Estimates, from a fitted model

# ML-estimated elastic constant C12 [gigapascals]; ML-estimated melting temperature T_m [K]; ML-estimated heat of formation [eV/atom]
YAgF4 66 1200 -3.3
NbN0.92O0.08 135 2600 -1.2
Fe0.47Ni0.53 117 1700 -0.06
CaAg2Au2 67 1100 -0.35
NbTaV 142 2300 -0.06
Mo3Sb5.7Te1.3 73 1500 -0.16
NaI0.25F0.75 [Fm-3m] 19.5 1100 -2.5
Ca0.25Eu0.75 12.2 1000 -0.10
V0.88Cr0.12 127 2000 -0.03
SnCl4 4.18 290 -1.1
Na0.9P0.1 7.9 470 -0.13
Pb3Li0.06Mg0.94Nb2O9 73 1500 -2.3
KMn0.2835B5.3865 37.1 2200 -0.21
Dy2Mg3Mn9Nb6O30 119 1700 -2.8
Sm2Ni3Pd3O12 119 1700 -1.6
Pt0.33Rh0.67 204 2100 -0.01